# Learned estimates of DFT results

[ML-r2SCAN+rVV10] amorphous 39.9In2O3–55.1SnO2–5.1Al2O3 (mol%) (remark: a learned potential made the glass): density = 6.58 g/cm³
[ML-r2SCAN meta-GGA] Au2PbAg3 (P-4m2): plasma frequency = 6.33 eV
[ML-HSE06 hybrid DFT] rhombohedral PbBi4Mg2Zr3O15 (R3c): formation energy = -2.23 eV per atom
[ML-r2SCAN meta-GGA] orthorhombic Ra2Na3CdBi3O9 (001) surface (Pmm2): ionization potential = 3.73 eV
[ML-HSE06 hybrid DFT] orthorhombic Mo2O4(P2O7) (Pnma): static dielectric constant = 7.8
[ML-r2SCAN meta-GGA] amorphous S43Sc36Al21 oxide (remark: a learned potential made the glass): formation energy = -2.91 eV/atom
[ML-r2SCAN+rVV10 with HSE06 band edges] trigonal Ge2Sb2Te5(0001)/α-AlAsO4(10-12) heterojunction, coincidence cell 2: valence offset (film less substrate) = 4.15 eV
[ML-r2SCAN meta-GGA] tetragonal HoRh2B2C (I4/mmm): resistivity at 300 K = 18.7 μΩ cm
[ML-r2SCAN meta-GGA] orthorhombic Ag2Bi2Pt2S3O (110) surface (Cmc2_1): work function = 4.87 eV
[ML-r2SCAN with hybrid band edges] Ta0.9Hf0.1O2.45/4H-SiC (remark: a learned potential made the glass; this method failed a lab check): electron barrier = 0.37 eV
[ML-r2SCAN+rVV10] Au(001) on top of CaO(001) (remark: this method failed a lab check): work of separation = 0.87 J/m²
[ML-HSE06 hybrid DFT] tetragonal LiZn3InS5 (I-4): predicted band gap = 3.16 eV
[ML-r2SCAN+U and HSE06] Zr15VO32 (P1): static dielectric constant = 20.1
[ML-HSE06 hybrid DFT] C14H14N4O4Mn (Cc): predicted band gap = 3.55 eV
[ML-r2SCAN with HSE06's shift] amorphous Si66Ta34 oxide (remark: a learned potential made the glass; this method failed a lab check): predicted Tauc gap = 5.29 eV
[ML-r2SCAN meta-GGA] amorphous Al0.33Si0.24Zr0.22B0.21O1.483N0.165 (remark: a learned potential made the glass): static dielectric constant = 8.9